ML-r2SCAN+rVV10 with HSE06 band edges predicts that LaCuOSe(102) [P4/nmm] on top of GaAs(111)B [F-43m] has a valence band discontinuity ΔE_v (positive if higher in LaCuOSe) of -0.45 eV.
ML-r2SCAN+rVV10 with HSE06 band edges predicts that PbTiO3(100) [P4mm] on top of Al2O3(0001) [R-3c] has a valence band discontinuity ΔE_v (positive if higher in PbTiO3) of 1.26 eV.
ML-r2SCAN+rVV10 with HSE06 band edges gives GeS2(001) [P2_1/c] on top of TiS3(001) [P2_1/m] a valence band discontinuity ΔE_v (positive if higher in GeS2) of -1.35 eV.
ML-r2SCAN+rVV10 with HSE06 band edges gives NaInSe2(10-14) [R-3m] on top of Si3Ge(112) [P-4m2] [diamond structure (110)] a valence band discontinuity ΔE_v (positive if higher in NaInSe2) of -1.61 eV.
ML-r2SCAN+rVV10 with HSE06 band edges gives BaSnF6(01-12) [R-3] on top of CuGaS2(110) [I-42d] a valence band discontinuity ΔE_v (positive if higher in BaSnF6) of -5.53 eV.
ML-r2SCAN+rVV10 with HSE06 band edges predicts that RbYS2(10-14) [R-3m] on top of ZnAl2O4(110) [Fd-3m] has a valence band discontinuity ΔE_v (positive if higher in RbYS2) of 2.20 eV.
ML-r2SCAN+rVV10 with HSE06 band edges gives CrBr3(0001) [R-3] on top of ZnS(110) [F-43m] a valence band discontinuity ΔE_v (positive if higher in CrBr3) of -0.69 eV.
ML-r2SCAN+rVV10 with HSE06 band edges predicts that P-3m1 CaMg2Bi2(0001) on I4/mmm Sr2TiO4(001) has a valence band discontinuity ΔE_v (positive if higher in CaMg2Bi2) of 3.85 eV.
ML-r2SCAN+rVV10 with HSE06 band edges gives Sr2NBr(10-14) [R-3m] on top of DyCl3(001) [Cmcm] (remark: 4f levels left out) a valence band discontinuity ΔE_v (positive if higher in Sr2NBr) of 3.96 eV.
ML-r2SCAN+rVV10 with HSE06 band edges predicts that GaAs(110) [F-43m] on top of MgF2(110) [P4_2/mnm] has a valence band discontinuity ΔE_v (positive if higher in GaAs) of 6.37 eV.
ML-r2SCAN+rVV10 with HSE06 band edges gives CdSe(11-20) [P6_3mc] on top of HfS2(0001) [P-3m1] a valence band discontinuity ΔE_v (positive if higher in CdSe) of 0.76 eV.
ML-r2SCAN+rVV10 with HSE06 band edges predicts that SrBi2Ta2O9(110) [Cmc2_1] on top of BaAgSb(11-20) [P6_3/mmc] has a valence band discontinuity ΔE_v (positive if higher in SrBi2Ta2O9) of -3.68 eV.
ML-r2SCAN+rVV10 with HSE06 band edges gives Sr2Sn(100) [Pnma] on top of Al2O3(100) [C2/m] a valence band discontinuity ΔE_v (positive if higher in Sr2Sn) of 5.42 eV.
ML-r2SCAN+rVV10 with HSE06 band edges predicts that BeO(0001)B [P6_3mc] on top of CdSe(11-20) [P6_3mc] has a valence band discontinuity ΔE_v (positive if higher in BeO) of -2.47 eV.
ML-r2SCAN+rVV10 with HSE06 band edges predicts that MgAl2O4(111) [Fd-3m] on top of AlGaAs2(112) [P-4m2] [zincblende (110)] has a valence band discontinuity ΔE_v (positive if higher in MgAl2O4) of -2.87 eV.
ML-r2SCAN+rVV10 with HSE06 band edges gives Pr2O2S(01-11) [P-3m1] on top of BeS(110) [F-43m] (remark: 4f levels left out) a valence band discontinuity ΔE_v (positive if higher in Pr2O2S) of -0.06 eV.